Mo2B on ZnSe(001) by ML-DFT-r2SCAN → interface energy 1.71 J/m²
Ti₃Cu₄/CdTe(110) metal-semiconductor junction by ML-DFT-r2SCAN → interface energy 0.30 J/m²
WNi₄/4H-SiC(0001̄) metal-semiconductor junction by ML-DFT-r2SCAN → interface energy 1.30 J/m²
PdGa₅/InAlP₂(001) metal-semiconductor junction by ML-DFT-r2SCAN → interface energy 0.37 J/m²
PdSi/diamond(100) metal-semiconductor junction by ML-DFT-r2SCAN → interface energy 3.91 J/m²
Mg2Er on InP(110) by ML-DFT-r2SCAN → interface energy -1.40 J/m²
Pt₅Ga₃/Si(111) metal-semiconductor junction, with interfacial S by ML-DFT-r2SCAN → interface energy -0.31 J/m²
IrO₂/β-Ga₂O₃(100) metal-semiconductor junction by ML-DFT-r2SCAN → interface energy 1.56 J/m²
ZrCo2 on Si(001), with segregated Be by ML-DFT-r2SCAN → interface energy 0.18 J/m²
ScZn₁₂/AlGaN₂(101̄0) metal-semiconductor junction by ML-DFT-r2SCAN → interface energy 1.10 J/m²
WC on O-terminated diamond(001) by ML-DFT-r2SCAN → interface energy -0.22 J/m²
YZn₁₂/BeTe(110) metal-semiconductor junction by ML-DFT-r2SCAN → interface energy 0.55 J/m²